ML-r2SCAN+U+rVV10 and HSE06 gives Sn<sub>3</sub>H<sub>3</sub>MnLiO<sub>6</sub> in P2<sub>1</sub>3 a static permittivity of 8.9.
ML-r2SCAN+rVV10 and HSE06 gives dipotassium tetrabromozincate in P2<sub>1</sub>/m a static permittivity of 6.8.
ML-r2SCANh predicts that BaSi<sub>2</sub>O<sub>2</sub>N<sub>2</sub> in Cmc2<sub>1</sub> has a static permittivity of 11.4.
ML-r2SCAN and r2SCAN+rVV10 predicts that Sr3Ga2Sb4 in C2/c has a static permittivity of 19.0.